Estimates from a network trained on simulations (not calculations).

When TaBiAl₂ (I4̄2d, tetragonal) is calculated with ML-r²SCAN, the mean atomic volume is 22.5 Å^3/atom.